Machine-learning estimates, not calculations

I4/mcm CoSn2(100) on Cmcm FeAl6(001) by ML-estimated r²SCAN+rVV10 -> work of interfacial separation 2.14 J m-2
Fm-3m Ag(110)/R-3m Bi(0001) junction by ML-estimated r²SCAN+rVV10 -> work of interfacial separation 1.03 J m-2
Pm-3m ThTe(111)/P63/mmc Ti2GaC(0001) junction by ML-estimated r²SCAN+rVV10 -> work of interfacial separation 2.73 J m-2
I41/a BaMoO4(001)/P-43m Cu3TaSe4(100) junction by ML-estimated r²SCAN+rVV10 -> work of interfacial separation 0.6 J m-2
Fm-3m ThN(111)/P63mc AlN(10-10) junction by ML-estimated r²SCAN+rVV10 (remark: this method failed a lab check: work of separation) -> work of interfacial separation 2.48 J m-2
F-43m CuCl(110) on I-42d CuInS2(110) by ML-estimated r²SCAN+rVV10 -> work of interfacial separation 0.89 J m-2
P-6m2 NbN(10-10)/Pnnm InS(010) junction by ML-estimated r²SCAN+rVV10 (remark: this method failed a lab check: work of separation) -> work of interfacial separation 0.71 J m-2
P63/mmc Be(10-11)/Pm-3m YbIn(110) junction by ML-estimated r²SCAN+rVV10 -> work of interfacial separation 2.23 J m-2
P21 HfZrO4(001) [ferroelectric hafnia (100)]/R-3 MgPdF6(01-12) junction by ML-estimated r²SCAN+rVV10 -> work of interfacial separation 1.47 J m-2
I-42d AgAlSe2(101)/Pbam PbZrO3(001) junction by ML-estimated r²SCAN+rVV10 -> work of interfacial separation 1.34 J m-2
C2/m In2Si2O7(010) on P63/mmc InGaO3(10-12) by ML-estimated r²SCAN+rVV10 -> work of interfacial separation 1.57 J m-2
Fm-3m Mg2Ge(111) on P63/mmc InSe(0001) by ML-estimated r²SCAN+rVV10 -> work of interfacial separation 0.37 J m-2